Approximate values: calculated results with some random noise added.

Our approximate r2SCAN estimate of the minimum energy found with respect to the nearest pair for charge -3 and defect–defect distance 4.47 Å for the complex formed by a La-for-Zr substitution and a C-for-O substitution in ordered Hf0.5Zr0.5O2 (Pc, ordered mixed crystal) is about -0.73 eV.
The approximate r2SCAN data give the minimum energy found with respect to the nearest pair for charge -2 and defect–defect distance 3.08 Å for the complex formed by a Ca-for-Al substitution and a C-for-N substitution in w-AlN as -0.69 eV.
For the complex formed by a vacant In site and a F-for-O substitution in bixbyite In2O3 (Ia-3), we find the approximate r2SCAN minimum energy found with respect to the nearest pair for charge -2 and defect–defect distance 3.83 Å to be 0.8 eV.
The approximate r2SCAN functional places the minimum energy found with respect to the nearest pair for charge -3 and defect–defect distance 4.56 Å for Ta on Zr's site next to a vacancy of Zr in monoclinic ZrO2 (P21/c) at 0.7 eV.
We consider the complex formed by a vanadium-for-Si substitution and a S-for-C substitution in 4H-SiC (P63mc), for which the approximate r2SCAN minimum energy found with respect to the nearest pair for charge +3 and defect–defect distance 3.61 Å is about 0.9 eV.
The approximate r2SCAN result for the minimum energy found with respect to the nearest pair for charge +2 and defect–defect distance 3.15 Å of the complex formed by a Ti-for-Si substitution and a S-for-C substitution in 4H-SiC is about 0.76 eV.
The table lists the approximate r2SCAN minimum energy found with respect to the nearest pair for charge 0 and defect–defect distance 3.43 Å for the complex formed by a F-for-O substitution and a Ca-for-Al substitution in alpha-Al2O3 (R-3c) as about 0.79 eV.
With the approximate r2SCAN functional, the minimum energy found with respect to the nearest pair for charge +1 and defect–defect distance 3.74 Å for the complex formed by a Sn-for-Ga substitution and a P-for-N substitution in wurtzite GaN (P63mc) works out to -0.19 eV.
Evaluating the minimum energy found with respect to the nearest pair for charge -1 and defect–defect distance 4.5 Å for the complex formed by a Mg-for-Ga substitution and an Al-for-Ga substitution in wurtzite GaN with approximate r2SCAN gives 0.17 eV.
Result for the complex formed by N at a substitutional site and B at a substitutional site in diamond-cubic Ge, approximate r2SCAN level, minimum energy found with respect to the nearest pair for charge 0 and defect–defect distance 4.71 Å: -0.3 eV.
Question: For the complex formed by a vacant Zn site and a Cl-for-O substitution in wurtzite ZnO, what is the minimum energy found with respect to the nearest pair for charge -1 and defect–defect distance 4.57 Å in approximate r2SCAN? Answer: 1.29 eV.
If you need the minimum energy found with respect to the nearest pair for charge +1 and defect–defect distance 5.08 Å for the complex formed by a Si-for-In substitution and a Ga-for-In substitution in bixbyite In2O3, approximate r2SCAN gives 0.42 eV.
Turning to C on O's site next to Ti on Hf's site in monoclinic HfO2 (P21/c), the approximate r2SCAN minimum energy found with respect to the nearest pair for charge -2 and defect–defect distance 4.92 Å amounts to about 0.64 eV.
Modelling the complex formed by an Al-for-Zn substitution and an Al-for-Zn substitution in wurtzite ZnO (P63mc) with approximate r2SCAN, one finds that the minimum energy found with respect to the nearest pair for charge +2 and defect–defect distance 4.56 Å is -0.1 eV.
For the complex formed by a Ca-for-La substitution and a Ca-for-La substitution in rhombohedral LaAlO3 (R-3c), the minimum energy found with respect to the nearest pair for charge -2 and defect–defect distance 5.37 Å at the approximate r2SCAN level of theory is -0.11 eV.
The entry for the complex formed by a N-for-As substitution and a Mg-for-Ga substitution in ZB GaAs records the approximate r2SCAN minimum energy found with respect to the nearest pair for charge -1 and defect–defect distance 4.7 Å as 0.92 eV.
With approximate r2SCAN, the minimum energy found with respect to the nearest pair for charge +3 and defect–defect distance 4.5 Å for the complex formed by a vacant O site and a Zr-for-Y substitution in cubic Y2O3 (Ia-3) is about 0.15 eV.
